Estimates, from a fitted model

Columns: ML-estimated highest phonon frequency [meV]; ML-estimated shear modulus [gigapascals]; ML-estimated thermal conductivity [W/(cm K)]; ML-estimated Debye θ [K]; ML-estimated enthalpy of formation [eV per atom]
Tl2PdF4 [P4/mmm] 60 10 0.011 160 -1.73
rubidium tetrachloroplatinate [P4/mmm] 40 7.4 0.009 150 -1.58
AgAlH8N4 410 15 0.017 360 -0.35
Gd2GeO6Zn 87 69 0.030 430 -2.94
AsCoSb3 33 53 0.029 290 -0.14
C2N2Pd [Pn-3m] 330 9 0.055 190 0.34
Cl6TiZn3 50 9 0.009 180 -1.42
Ca4Ge3H2O11 220 37 0.030 440 -2.51
La2ReHgO6 91 42 0.016 290 -2.57
BiBr6KRb2 22 6.6 0.0036 130 -1.48
NaAuTi2 38 32 0.17 250 -0.17
Sr2Fe0.16Co0.84TeO6 92 56 0.027 400 -2.29
SrMgGeO4 100 45 0.027 450 -2.80
Eu3F2O 30 34 0.019 260 -3.09
CaH4N2 470 19 0.064 450 -0.58
Ge0.25Si0.75S2 [P41212] 74 16 0.028 300 -0.74